Task: estimate the ML-r2SCAN+U result for Mo17O24 in R-3.
Answer: hole mass 8.9 m_e

Q: What does ML-r2SCAN+rVV10 give for two-layer 1T-Nb₂CS₂ (remark: this method failed a lab check)?
A: The work of separation is 0.393 J/m².

Task: estimate the ML-r²SCAN result for the (101) surface of YPd4Zn8 in I4/mmm.
Answer: surface energy 1.31 J/m²

Task: estimate the ML-r²SCAN result for SrNpBi₆Te₉O₃ in Cm.
Answer: hole mass 0.77 m_e

Q: What does ML-r²SCAN give for Ca₅Si₂N₆ in C2/c?
A: The bulk modulus is 101 GPa.

Q: What does ML-r2SCAN with HSE06 band edges give for a Sc contact to ZnO(0001) (remark: this method failed a lab check)?
A: The electron barrier is 0.10 eV.

Q: What does ML-r²SCAN give for Ca₆Hf₃MoN₁₀ in P1̄?
A: The shear modulus is 108 GPa.

Task: estimate the ML-r2SCANh result for MnWO₃F₂ in C2/m (remark: without LO-TO splitting).
Answer: top optical phonon 980 cm⁻¹

Task: estimate the ML-r2SCAN+rVV10 result for SnBr₂·2H₂O in P2₁/c.
Answer: hole mass 1.95 m_e

Q: What does ML-r²SCAN give for Cs₂PbHgO₄ in C2?
A: The hole mass is 3.9 m_e.

Q: What does ML-r2SCAN+U give for CoWO₃F₂ in Cmcm?
A: The bulk modulus is 107 GPa.

Q: What does ML-RPBE give for the (213̄1) Ir₄Ga₃Ge surface in R3?
A: The adsorption energy of CH3 by RPBE is 0.65 eV.

Q: What does ML-r²SCAN give for Ba₂RhIn in Cmcm?
A: The energy of formation is -0.40 eV per atom.

Q: What does ML-r2SCAN+U and HSE06 give for PrMnInO₅ in P1̄?
A: The electronic permittivity is 5.15.

Q: What does ML-r²SCAN give for the (20-1) surface of RaV2O6 in C2/m (from the bulk band edges)?
A: The ionization potential is 8.32 eV.

Task: estimate the ML-r2SCAN with HSE06 band edges result for a vacancy on the O sublattice (V_{O}) in LuTaO₄ in P2₁/c (remark: further charges may be stable).
Answer: transition level above valence band (+1/0) 4.14 eV